Estimates for ideal, clean interfaces

Q: What does ML-estimated r²SCAN+rVV10 give for the cubic NiAl(110)/β-TeO3(01-12) interface (remark: this method failed a lab check: work of separation)?
A: The work of separation W_sep is 4.7 J/m².